Machine-learning estimates, not calculations

tetragonal CuGaS2(101) with a monoclinic Sr2Ru3O10(10-1) overlayer by ML-predicted r2SCAN+rVV10 (remark: this method failed a lab check: work of separation) → work per unit area to separate the interface into two free surfaces 0.89 J m-2
monoclinic Nb2Se3(10-1) with a CsCl-type HoRh(100) overlayer by ML-predicted r2SCAN+rVV10 → work per unit area to separate the interface into two free surfaces 2.21 J m-2
half-Heusler ZrCoBi(110) with a cubic Ba3SnO(110) overlayer by ML-predicted r2SCAN+rVV10 (remark: this method failed a lab check: work of separation) → work per unit area to separate the interface into two free surfaces 1.04 J m-2
orthorhombic SrCaSi(001) with a cubic CuI(111)A overlayer by ML-predicted r2SCAN+rVV10 → work per unit area to separate the interface into two free surfaces 0.74 J m-2
hexagonal close-packed Os(10-11) with a tetragonal CoSn2(110) overlayer by ML-predicted r2SCAN+rVV10 → work per unit area to separate the interface into two free surfaces 3.87 J m-2
NiAl(110) on SiC(11−20) (4H structure) by ML-predicted r2SCAN+rVV10 (remark: this method failed its lab check) → reversible work per unit area to separate the interface into two free surfaces 2.38 J m-2
rhombohedral Ti8C5(01-12) with a cubic TiIr3(100) overlayer by ML-predicted r2SCAN+rVV10 → work per unit area to separate the interface into two free surfaces 4.84 J m-2
I4/mcm Zr2Ni(110) on Pnnm NiSb2(101) by ML-predicted r2SCAN+rVV10 → work per unit area to separate the interface into two free surfaces 2.95 J m-2